Machine-learning estimates, not calculations

Crystal & Case & Method & Migration barrier [eV] \\
\hline
rocksalt magnesium oxide & O-vacancy-assisted migration of O-site As, 1- charge state & ML-DFT (r2SCAN) & 4.8 \\